Estimated by a model fitted to DFT

The F interstitial, q = -1 in CdTe (zinc-blende) was studied in ML-r2SCAN, where its hopping barrier for long-range diffusion equals 0.92 eV.

Y on Si's site next to interstitial Cu in Si2N2O (Cmc21) was studied in surrogate HSE06, where its charge-conserving binding energy for Y_Si(0) + Cu_i(+1) → Y_Si–Cu_i(+1) equals 1.52 eV.

Within ML-HSE06, chlorine substituting for nitrogen paired with substitutional silicon on the boron sublattice in BN (F-43m) is found to have a binding energy with pair and constituents neutral of 1.85 eV.

Zr on interstitial sites in the +2 charge state in BeO (P63mc) (wurtzite) was studied in ML-estimated HSE06, where its activation energy for migration equals 1.69 eV.